1. Ba3CaO4 (Cmmm, #65): ML-r²SCAN longitudinal wave velocity 4.93 km/s
2. Ca3NdIr8 (P3m1): ML-r²SCAN longitudinal wave velocity 4.49 km/s
3. Mg2Y3Al (R-3m, #166): ML-r²SCAN longitudinal wave velocity 5.08 km/s
4. Ba4Th3O10 (C2/m, #12): ML-r²SCAN+U longitudinal wave velocity 4.61 km/s
5. Ca7Sc2In3Bi4O24 (R3, #146): ML-r²SCAN longitudinal wave velocity 6.11 km/s
6. MnCoRhGa (F-43m, #216): ML-r²SCAN longitudinal wave velocity 5.57 km/s
7. SrMgCd2O4 (I-42m): ML-r²SCAN longitudinal wave velocity 4.76 km/s
8. Nb2Ru3PtO15 (Cm, #8): ML-r²SCAN longitudinal wave velocity 5.80 km/s
9. Sc3HfRu4 (R-3m, #166): ML-r²SCAN longitudinal wave velocity 5.38 km/s
10. MgPdMo2O6 (Cmmm): ML-r²SCAN longitudinal wave velocity 6.65 km/s
11. La2ScCoSb (P4/mmm, #123): ML-r²SCAN+rVV10 longitudinal wave velocity 4.24 km/s
12. Mg6Be3ReW9O31 (I4/mmm, #139): ML-r²SCAN longitudinal wave velocity 6.40 km/s
13. NiRh4Al2 (Fmmm, #69): ML-r²SCAN longitudinal wave velocity 6.02 km/s
14. Ca2MgPt4Ge3 (Fd-3m, #227): ML-r²SCAN longitudinal wave velocity 3.86 km/s
15. LaTi2Al2 (P4/nmm, #129): ML-r²SCAN longitudinal wave velocity 5.41 km/s
16. Sr6IrSe3S2 (C2/m, #12): ML-r²SCAN+rVV10 longitudinal wave velocity 4.23 km/s
17. CuPdSe3 (P21/m, #11): ML-r²SCAN longitudinal wave velocity 3.42 km/s
18. SrBr2 (P-3m1, #164): ML-r²SCAN+rVV10 longitudinal wave velocity 2.54 km/s
19. Sr2AlSn (P21/m, #11): ML-r²SCAN longitudinal wave velocity 4.11 km/s
20. NbMnAu2 (Fm-3m): ML-r²SCAN longitudinal wave velocity 4.03 km/s
21. Ti3ZnSn4 (Immm, #71): ML-r²SCAN longitudinal wave velocity 4.82 km/s
22. Sr3Ag3Sb3P (C2/c, #15): ML-r²SCAN+rVV10 longitudinal wave velocity 3.77 km/s
23. Cs5Zn2TeH9 (P-1): ML-r²SCAN longitudinal wave velocity 2.20 km/s
24. Ag2GaSbSe4 (P1): ML-r²SCAN+rVV10 longitudinal wave velocity 2.99 km/s